# Neural-network predictions for possibly hypothetical materials

| crystal | symmetry | system | theory | remark | result |
|---|---|---|---|---|---|
| Sc2HgO4 | C2/m | - | ML-r2SCAN, without spin-orbit coupling, over all directions | - | mean electron effective mass 0.99 m_e |
| amorphous As19Ge25Sb25Te31 | - | - | ML-r2SCAN+rVV10 | a learned potential made the glass | Young's modulus 29.7 GPa |
| monoclinic SrLaZnVO6 | Pc | (010) surface | ML-DFT (r2SCAN) | - | ionization energy 6.00 eV |
| Ag5Sn2Ga | I4/mcm | (111) surface | ML-DFT (r2SCAN) | - | surface energy 0.60 J/m2 |
| cubic Nb3Pt (100) on a cubic Cs2SnCl6 (100) substrate | - | - | ML-r2SCAN+rVV10 | this method failed a lab check | work of separation 0.77 J/m² |
| tetragonal Tb2IrCu3Ga4 | P-4m2 | - | ML-DFT (r2SCAN) | - | formation energy -0.57 eV/atom |
| orthorhombic ZrGe3 | Immm | (015) surface | ML-DFT (r2SCAN) | - | work function 4.40 eV |
| scheelite-type CaMoO4 (001)–Fe (110) interface | - | - | ML-r2SCAN+rVV10 with HSE06 band edges | - | electron barrier 0.69 eV |